Machine-learning estimates, not calculations

| Crystal | Functional | Remark | Result |
|---|---|---|---|
| Pm-3n Nb3Sn(100) on P63/mmc Nb2GaC(0001) | ML-estimated r2SCAN+rVV10 | - | work of separation (WoS) 4.4 J m⁻² |
| cubic Cs₂GeF₆(110)/rhombohedral RbLuSe₂(101̄4) | ML-estimated r2SCAN+rVV10 | - | work of separation (WoS) 0.3 J m⁻² |
| Fm-3m LiF(100) on Fm-3m GeTe(100) | ML-estimated r2SCAN+rVV10 | - | work of separation (WoS) 0.2 J m⁻² |
| CrB-type NiB(010)/hexagonal ZrB₂(101̄1) | ML-estimated r2SCAN+rVV10 | - | work of separation (WoS) 3.3 J m⁻² |
| P63/mmc Nb4AlC3(0001) on P63/mmc Co(0001) | ML-estimated r2SCAN+rVV10 | - | work of separation (WoS) 4.6 J m⁻² |
| triclinic Bi₄O₇(010)/orthorhombic Ag₃AsS₄(010) | ML-estimated r2SCAN+rVV10 | - | work of separation (WoS) 0.4 J m⁻² |
| hexagonal Mg(0001)/trigonal MgBr₂(0001) | ML-estimated r2SCAN+rVV10 | this method failed a lab check: work of separation | work of separation (WoS) 0.2 J m⁻² |
| orthorhombic Pd₂B(101)/orthorhombic Ca₃VN₃(010) | ML-estimated r2SCAN+rVV10 | this method failed a lab check: work of separation | work of separation (WoS) 1.8 J m⁻² |
| rhombohedral Y₂C(0001)/rhombohedral Ge₄As₂Te₇(0001) | ML-estimated r2SCAN+rVV10 | this method failed a lab check: work of separation | work of separation (WoS) 2 J m⁻² |
| hexagonal La(0001)/rhombohedral CuAlO₂(112̄0) | ML-estimated r2SCAN+rVV10 | this method failed a lab check: work of separation | work of separation (WoS) 1.6 J m⁻² |
| Be(0001) on Sc-ended ScB2(11−21) (aluminium diboride structure) | ML-estimated r2SCAN+rVV10 | this method has passed no lab check, and failed one on pairs that react | interfacial cleavage energy 1.9 J m⁻² |
| L12 CuAu₃(111)/fcc Au(111) | ML-estimated r2SCAN+rVV10 | - | work of separation (WoS) 2.5 J m⁻² |
| cubic ZrB₁₂(110)/zinc-blende AlSb(110) | ML-estimated r2SCAN+rVV10 | this method failed a lab check: work of separation | work of separation (WoS) 1.9 J m⁻² |
| I4/mmm MoSi2(101) on I4/mcm Co2B(101) | ML-estimated r2SCAN+rVV10 | - | work of separation (WoS) 4 J m⁻² |
| I4/mcm Hf2Si(101) on Pm-3m HoTl(110) | ML-estimated r2SCAN+rVV10 | - | work of separation (WoS) 2.6 J m⁻² |
| Fd-3m CoCr2O4(100) on P4/nmm NdOBr(001) | ML-estimated r2SCAN+rVV10 | - | work of separation (WoS) 0.9 J m⁻² |